Approximate values: calculated results with some random noise added.

In this work, the highest solute-jump saddle-point energy Esp for Ta migration by the vacancy mechanism in ZrO2 (P21/c, monoclinic, on Zr's site, paired with a vacancy of Zr, charge -3) at the approximate HSE06 level is 2.57 eV.
The short answer is that the approximate HSE06 highest solute-jump saddle-point energy Esp for Va(O)-mediated F(O) diffusion in zircon-type ZrSiO4 (+3 charge state) (remark: The r2SCAN search in 324 sites also met a path whose top is at only about 2.3 eV) is about 2.90 eV.
Applied to P migration by the vacancy mechanism in AlAs (F-43m, zinc-blende, on As's site, paired with a vacancy of As, charge -1), approximate HSE06 gives the highest solute-jump saddle-point energy Esp as 2.76 eV.
In this work, the highest solute-jump saddle-point energy Esp for Va(Zr)-mediated Al(Zr) diffusion in rock-salt zirconium nitride (remark: The lowest form has the vacancy as far from the guest as the definition allows, so they may repel, and be kept together only by the definition) at the approximate r2SCAN level is 1.9 eV.
The approximate HSE06 highest solute-jump saddle-point energy Esp for N migration by the vacancy mechanism in C (Fd-3m, diamond-cubic, on C's site, paired with a vacancy of C, charge -1, unpaired electrons: 2) (remark: If the spin changes on the way, to 0 unpaired electrons, the barrier in r2SCAN could be as low as 5.76 eV; If the spin changes on the way, to 0 unpaired electrons, the barrier in HSE06 could be as low as 6.05 eV, or lower if opposite spins part) is about 4.77 eV.
In approximate HSE06, the highest solute-jump saddle-point energy Esp associated with Va(Si)-mediated Ge(Si) diffusion in 3C-silicon carbide (neutral, unpaired electrons: 2) is about 5.1 eV.
Modelling Va(O)-mediated N(O) diffusion in polar orthorhombic hafnium oxide (+1 charge state) with approximate HSE06, one finds that the highest solute-jump saddle-point energy Esp is 1.2 eV.
According to approximate r2SCAN, the highest solute-jump saddle-point energy Esp for Va(N)-mediated C(N) diffusion in rock-salt titanium nitride equals about 4.94 eV.
The approximate HSE06 number for the highest solute-jump saddle-point energy Esp of Va(Cd)-mediated Be(Cd) diffusion in zinc-blende cadmium telluride (-2 charge state) (remark: The lowest form's or the saddle's largest moves, in the smaller cell and then in HSE06, add up to over 0.8 Å, so HSE06's value is less sure) is 1.18 eV.
In this work, the highest solute-jump saddle-point energy Esp for Va(O)-mediated N(O) diffusion in β-gallium oxide (+1 charge state) at the approximate r2SCAN level is 2.8 eV.
We report the approximate r2SCAN highest solute-jump saddle-point energy Esp for Va(O)-mediated Cl(O) diffusion in rhombohedral lithium tantalate (+3 charge state) (remark: The guest and the vacancy have formal charges of one sign, so they may repel, and be kept together only by the definition) as 0.8 eV.
System: Va(Zr)-mediated Mg(Zr) diffusion in monoclinic zirconia (-6 charge state) (remark: The guest and the vacancy have formal charges of one sign, so they may repel, and be kept together only by the definition); functional: approximate r2SCAN; highest solute-jump saddle-point energy Esp: 1.6 eV.
The approximate HSE06 prediction for the highest solute-jump saddle-point energy Esp of Va(Si)-mediated Te(Si) diffusion in 4H-silicon carbide (+1 charge state, unpaired electrons: 1) is about 4.4 eV.
Approximate r2SCAN | vanadium migration by the vacancy mechanism in Ta (Im-3m, bcc, on Ta's site, paired with a vacancy of Ta) | highest solute-jump saddle-point energy Esp | 0.58 eV
The approximate r2SCAN number for the highest solute-jump saddle-point energy Esp of Nb migration by the vacancy mechanism in TiSi2 (Fddd, C54, on Ti's site, paired with a vacancy of Ti) is 4.6 eV.
Density functional theory with approximate r2SCAN puts the highest solute-jump saddle-point energy Esp for As migration by the vacancy mechanism in ZnTe (F-43m, zinc-blende, on Te's site, paired with a vacancy of Te, charge +1) at about 2.15 eV.
